Learned estimates of DFT results for known or invented materials:

Calculations on MoTa on amorphous Al2O3, with 2 O/nm² at the interface with ML-DFT-r2SCAN (remark: a learned potential made the glass; this method failed a lab check) yield an effective work function of 4.07 eV. Calculations on largely disordered Al3Ni on amorphous Al2O3 with ML-DFT-r2SCAN (remark: a learned potential made the glass; this method failed a lab check) yield an effective work function of 3.59 eV. Calculations on AuCd on amorphous Al2O3 with ML-DFT-r2SCAN (remark: a learned potential made the glass; this method failed a lab check) yield an effective work function of 4.14 eV. Calculations on crystalline Mo3VC4 on amorphous SiO2 with ML-DFT-r2SCAN (remark: a learned potential made the glass; this method failed a lab check) yield an effective work function of 4.29 eV.